# Output of a DFT surrogate for possibly hypothetical materials

When orthorhombic V2C(110) on rhombohedral SnSb2Te4(0001) is calculated with ML-r²SCAN+rVV10 with HSE06 band edges (remark: this method failed a lab check), the Φ_Bn is -0.04 eV.
When orthorhombic AgBiPdS3 [P212121] is calculated with ML-r2SCAN meta-GGA (remark: without LO-TO splitting), the highest Γ-point phonon frequency is 352 1/cm.